Machine-learning estimates for real and hypothetical materials:

Calculations on MnNb on top of a-SiO2 with ML-r²SCAN (remark: a learned potential made the glass) yield an ideal work of separation with unrelaxed surfaces of 1.95 J/m^2. With ML-r²SCAN, we obtain for Hf3Y on top of a-Al2O3 (remark: a learned potential made the glass) an ideal work of separation with unrelaxed surfaces of 3.69 J/m^2. Calculations on Pb3Al on top of a-Al2O3 with ML-r²SCAN (remark: a learned potential made the glass) yield an ideal work of separation with unrelaxed surfaces of 0.49 J/m^2. With ML-r²SCAN, we obtain for Pd3Cd on top of a-SiO2 (remark: a learned potential made the glass) an ideal work of separation with unrelaxed surfaces of 0.39 J/m^2. Calculations on Hf3Zr on top of a-Al2O3 with ML-r²SCAN (remark: a learned potential made the glass) yield an ideal work of separation with unrelaxed surfaces of 3.83 J/m^2. With ML-r²SCAN, we obtain for Ru3Os on top of a-Al2O3 (remark: a learned potential made the glass) an ideal work of separation with unrelaxed surfaces of 1.62 J/m^2. Calculations on CoV on top of a-Al2O3 with ML-r²SCAN (remark: a learned potential made the glass) yield an ideal work of separation with unrelaxed surfaces of 2.25 J/m^2. With ML-r²SCAN, we obtain for crystalline Ir3W on top of a-HfSiO4, with 7 interfacial O atoms per nm² (remark: a learned potential made the glass) an ideal work of separation with unrelaxed surfaces of 1.07 J/m^2. Calculations on Ga3Zr on top of a-HfO2 with ML-r²SCAN (remark: a learned potential made the glass) yield an ideal work of separation with unrelaxed surfaces of 1.15 J/m^2. Calculations on crystalline HfN on top of a-HfO2 with ML-r²SCAN (remark: a learned potential made the glass) yield an ideal work of separation with unrelaxed surfaces of 2.78 J/m^2. Calculations on CdBa on top of a-HfO2 with ML-r²SCAN (remark: a learned potential made the glass) yield an ideal work of separation with unrelaxed surfaces of 2.05 J/m^2. With ML-r²SCAN, we obtain for In3Y on top of a-HfSiO4 (remark: a learned potential made the glass) an ideal work of separation with unrelaxed surfaces of 1.01 J/m^2. With ML-r²SCAN, we obtain for largely disordered Cu3Ba on top of a-Al2O3, with 4.5 interfacial O atoms per nm² (remark: a learned potential made the glass) an ideal work of separation with unrelaxed surfaces of 2.20 J/m^2. Calculations on crystalline Mo3WC4 on top of a-HfO2, with 2 interfacial O atoms per nm² with ML-r²SCAN (remark: a learned potential made the glass) yield an ideal work of separation with unrelaxed surfaces of 2.65 J/m^2. With ML-r²SCAN, we obtain for La3V on amorphous Al2O3 (remark: a learned potential made the glass) an ideal work of separation with unrelaxed surfaces of 3.23 J/m^2. With ML-r²SCAN, we obtain for YTi on top of a-SiO2 (remark: a learned potential made the glass) an ideal work of separation with unrelaxed surfaces of 3.16 J/m^2. With ML-r²SCAN, we obtain for crystalline Be on top of a-ZrO2 (remark: a learned potential made the glass) an ideal work of separation with unrelaxed surfaces of 2.25 J/m^2. Calculations on HfPt on amorphous HfSiO4 with 2 O/nm² between them with ML-r²SCAN (remark: a learned potential made the glass) yield an ideal work of separation with unrelaxed surfaces of 2.64 J/m^2. Calculations on Os3Ni on amorphous HfO2 with ML-r²SCAN (remark: a learned potential made the glass) yield an ideal work of separation with unrelaxed surfaces of 2.16 J/m^2. Calculations on crystalline Zr3HfC4 on top of a-Al2O3, with 7 interfacial O atoms per nm² with ML-r²SCAN (remark: a learned potential made the glass) yield an ideal work of separation with unrelaxed surfaces of 1.66 J/m^2. With ML-r²SCAN, we obtain for Y3Zn on top of a-Al2O3, with 2 interfacial O atoms per nm² (remark: a learned potential made the glass) an ideal work of separation with unrelaxed surfaces of 3.77 J/m^2. With ML-r²SCAN, we obtain for InTi on top of a-SiO2 (remark: a learned potential made the glass) an ideal work of separation with unrelaxed surfaces of 0.37 J/m^2. Calculations on crystalline V3Nb on amorphous Al2O3 with 2 O/nm² between them with ML-r²SCAN (remark: a learned potential made the glass) yield an ideal work of separation with unrelaxed surfaces of 2.98 J/m^2. Calculations on Sr3Ca on amorphous Al2O3 with 2 O/nm² between them with ML-r²SCAN (remark: a learned potential made the glass) yield an ideal work of separation with unrelaxed surfaces of 2.58 J/m^2.